Surrogate-model predictions

Within ML-estimated HSE06, C migration by the interstitial mechanism in GeO2 (P42/mnm) (rutile, charge +4) is found to have a migration barrier of 1.33 eV.
N migration by the interstitial mechanism in YOF (R-3m) (rhombohedral, charge +3) was studied in estimated HSE06, where its migration barrier equals 1.3 eV.
Within surrogate HSE06, Mo migration by the interstitial mechanism in In2O3 (Ia-3) (bixbyite, charge +3) is found to have a migration barrier of 1.78 eV.
Interstitial Cd (Cd(i)) diffusion in 4H-carborundum (2+ charge state) was studied in estimated r2SCAN, where its migration barrier equals 1.35 eV.
Within ML-predicted r2SCAN, vacancy-mediated Ta diffusion on the Ga sublattice in GaN (gallium mononitride) (1- charge state) is found to have a migration barrier of 2.64 eV.
Within ML-r2SCAN, interstitial Ru (Ru(i)) diffusion in monoclinic hafnium(IV) oxide (4+ charge state) is found to have a migration barrier of 3.19 eV.
Within ML-predicted r2SCAN, La migration by the vacancy mechanism in Nb (Im-3m) (bcc, on Nb's site, paired with a vacancy of Nb) is found to have a migration barrier of 1.31 eV.
Within estimated HSE06, Nb migration by the interstitial mechanism in HfSiO4 (I41/amd) (zircon-type, charge +3) is found to have a migration barrier of 0.67 eV.
Within surrogate r2SCAN, interstitial Ta (Ta(i)) diffusion in orthorhombic yttrium(III) fluoride (3+ charge state) is found to have a migration barrier of 1.91 eV.
Within ML-estimated r2SCAN, interstitial Te (Te(i)) diffusion in tetragonal strontium titanium trioxide (2+ charge state) is found to have a migration barrier of 1.41 eV.
Within estimated HSE06, S migration by the interstitial mechanism in HfZrO4 (Pc) (ordered ferroelectric, charge 0) is found to have a migration barrier of 0.91 eV.
Within surrogate HSE06, F migration by the interstitial mechanism in Si2N2O (Cmc21) (orthorhombic, charge +1) is found to have a migration barrier of 1.86 eV.
Interstitial S (S(i)) diffusion in garnet Y3Al5O12 (2- charge state) was studied in estimated r2SCAN, where its migration barrier equals 1.19 eV.
Within ML-r2SCAN, interstitial Ru (Ru(i)) diffusion in Ge (germanium) (4+ charge state) is found to have a migration barrier of 1.2 eV.
Within surrogate r2SCAN, interstitial Co (Co(i)) diffusion in Si (elemental silicon) (3+ charge state) is found to have a migration barrier of 0.96 eV.
F migration by the vacancy mechanism in TiN (Fm-3m) (rock-salt, on Ti's site, paired with a vacancy of Ti) was studied in ML-estimated r2SCAN, where its migration barrier equals 3.48 eV.
Bi migration by the interstitial mechanism in La2O3 (P-3m1) (hexagonal, charge +1) was studied in estimated HSE06, where its migration barrier equals 0.76 eV.
Within ML-r2SCAN, N migration by the interstitial mechanism in BeO (P63mc) (wurtzite, charge +1) is found to have a migration barrier of 2.19 eV.
As migration by the vacancy mechanism in GaP (F-43m) (zinc-blende, on P's site, paired with a vacancy of P, charge +3) was studied in estimated HSE06, where its migration barrier equals 2.34 eV.
Within estimated r2SCAN, vacancy-mediated Mn diffusion on the Al sublattice in corundum aluminum(III) oxide (3- charge state) is found to have a migration barrier of 2.45 eV.
Interstitial N (N(i)) diffusion in cuprite red copper oxide (1+ charge state) was studied in ML-estimated r2SCAN, where its migration barrier equals 1.05 eV.
Interstitial Fe (Fe(i)) diffusion in bulk 2H-tungsten(IV) selenide (3+ charge state) was studied in ML-HSE06, where its migration barrier equals 0.96 eV.
Interstitial Pd (Pd(i)) diffusion in tetragonal tin(II) oxide (2+ charge state) was studied in ML-estimated HSE06, where its migration barrier equals 0.83 eV.
Vacancy-mediated O diffusion on the Ti sublattice in hcp titanium was studied in ML-r2SCAN, where its migration barrier equals 1.23 eV.
Interstitial Zr (Zr(i)) diffusion in GaAs (gallium monoarsenide) (neutral charge state) was studied in ML-r2SCAN, where its migration barrier equals 1.72 eV.
Within ML-estimated r2SCAN, O migration by the vacancy mechanism in ZnTe (F-43m) (zinc-blende, on Te's site, paired with a vacancy of Te, charge +2) is found to have a migration barrier of 1.51 eV.
Within surrogate r2SCAN, Cr migration by the interstitial mechanism in SnO2 (P42/mnm) (rutile, charge +4) is found to have a migration barrier of 1.24 eV.
Within surrogate HSE06, interstitial Ag (Ag(i)) diffusion in diamond-cubic carbon (1+ charge state) is found to have a migration barrier of 2.54 eV.
Within surrogate HSE06, Co migration by the interstitial mechanism in BN (F-43m) (zinc-blende, charge 0) is found to have a migration barrier of 0.73 eV.
Within ML-estimated r2SCAN, interstitial Ag (Ag(i)) diffusion in MgO (magnesium monoxide) (neutral charge state) is found to have a migration barrier of 0.33 eV.
Interstitial Sc (Sc(i)) diffusion in rhombohedral lithium metatantalate (3+ charge state) was studied in ML-estimated r2SCAN, where its migration barrier equals 2.73 eV.
Interstitial Sb (Sb(i)) diffusion in tetragonal zirconium(IV) oxide (5+ charge state) was studied in ML-estimated HSE06, where its migration barrier equals 2.84 eV.